Estimates for ideal, clean interfaces

| crystal | method | remark | result |
|---|---|---|---|
| NbRu(101) on a NbP(001) substrate | ML-predicted r²SCAN+rVV10 | - | separation work 4.43 J/m² |
| Pmmn RuB2(001) on Im-3m V(110) | ML-predicted r²SCAN+rVV10 | - | separation work 4.94 J/m² |
| I4/mmm WSi2(001) on P63/mmc Zr(10-11) | ML-predicted r²SCAN+rVV10 | - | separation work 4.22 J/m² |
| Fd-3m ZnCr2O4(100) on Cmcm BaZnOS(010) | ML-predicted r²SCAN+rVV10 | - | separation work 1.13 J/m² |
| NdB6(111) on a LiCl(100) substrate | ML-predicted r²SCAN+rVV10 | this method failed a lab check: work of separation | separation work 0.36 J/m² |
| TaP(001) on a LaPd3(100) substrate | ML-predicted r²SCAN+rVV10 | - | separation work 4.44 J/m² |
| ZrW2(110) on a Ba2ZnBi2(011) substrate | ML-predicted r²SCAN+rVV10 | this method failed a lab check: work of separation | separation work 2.05 J/m² |
| NbP(101) on a CaTi2O4(010) substrate | ML-predicted r²SCAN+rVV10 | - | separation work 2.4 J/m² |
| Fm-3m Cu(100) on Pa-3 ZnSe2(110) | ML-predicted r²SCAN+rVV10 | this method failed a lab check: work of separation | separation work 1.91 J/m² |
| FeAl6(001) on a ScCl3(0001) substrate | ML-predicted r²SCAN+rVV10 | this method failed a lab check: work of separation | separation work 0.29 J/m² |
| ferroelectric orthorhombic ZrO2(110) on a KI(110) substrate | ML-predicted r²SCAN+rVV10 | - | separation work 0.68 J/m² |
| Ca(110) on an YCuO2(11-20) substrate | ML-predicted r²SCAN+rVV10 | this method failed a lab check: work of separation | separation work 1.25 J/m² |
| HfRu(111) on a Ti2GaN(0001) substrate | ML-predicted r²SCAN+rVV10 | - | separation work 4.87 J/m² |
| interface between Pt(111) and Ti-terminated Ti5Si3(10−11) | ML-predicted r²SCAN+rVV10 | this method has passed no lab check, and failed one on pairs that react | ideal work of separation (W_sep) 5.42 J/m² |
| LaNi2(110) on a RbLuSe2(10-14) substrate | ML-predicted r²SCAN+rVV10 | this method failed a lab check: work of separation | separation work 0.82 J/m² |
| P63/mcm Zr5Al3C(10-10) on Fm-3m NaCl(100) | ML-predicted r²SCAN+rVV10 | this method failed a lab check: work of separation | separation work 0.38 J/m² |
| TbAs(100) on a SrCaGe(001) substrate | ML-predicted r²SCAN+rVV10 | this method failed a lab check: work of separation | separation work 1 J/m² |
| Hf2Ge(112) on a Cu3Al(100) substrate | ML-predicted r²SCAN+rVV10 | - | separation work 3.12 J/m² |
| interface between Pt3Sn(111) and brookite-structured TiO2(110) | ML-predicted r²SCAN+rVV10 | this method failed a lab check: a work of adhesion's change between two substrates | ideal work of separation (W_sep) 0.91 J/m² |
| Ba2PCl(10-14) on a RbF(100) substrate | ML-predicted r²SCAN+rVV10 | - | separation work 0.42 J/m² |
| ScS(100) on an orthorhombic SrZrO3(010) substrate | ML-predicted r²SCAN+rVV10 | this method failed a lab check: work of separation | separation work 0.91 J/m² |
| Hf(10-10) on a Zr2Ni(211) substrate | ML-predicted r²SCAN+rVV10 | - | separation work 3.91 J/m² |
| interface between Ce(111) and Ni2Si(210) | ML-predicted r²SCAN+rVV10 | this method has passed no lab check, and failed one on pairs that react | ideal work of separation (W_sep) 3.25 J/m² |
| Fm-3m Pb(100) on C2/m MgV2O6(001) | ML-predicted r²SCAN+rVV10 | this method failed a lab check: work of separation | separation work 0.33 J/m² |
| P21/m ZrS3(001) on F-43m CdS(110) | ML-predicted r²SCAN+rVV10 | - | separation work 0.24 J/m² |
| Ibam V6Si5(110) on P63/mmc C(0001) | ML-predicted r²SCAN+rVV10 | - | separation work 0.33 J/m² |
| Pa-3 CoS2(100) on Cmc21 Rb2Se3(010) | ML-predicted r²SCAN+rVV10 | this method failed a lab check: work of separation | separation work 0.56 J/m² |
| orthorhombic CsPbBr3(010) on an orthorhombic SrZrO3(101) substrate | ML-predicted r²SCAN+rVV10 | - | separation work 0.99 J/m² |
| interface between Sb(0001) and SrSnO3(001) | ML-predicted r²SCAN+rVV10 | this method failed a lab check: a work of adhesion's change between two substrates | ideal work of separation (W_sep) 0.62 J/m² |
| NiSi(001) on a Tm(10-11) substrate | ML-predicted r²SCAN+rVV10 | - | separation work 3.75 J/m² |
| interface between Ba(110) and diamond-structured C(111) | ML-predicted r²SCAN+rVV10 | this method failed its lab check | ideal work of separation (W_sep) 1.22 J/m² |
| ZrPtGe(001) on a TiW(111) [bcc (111)] substrate | ML-predicted r²SCAN+rVV10 | - | separation work 4.66 J/m² |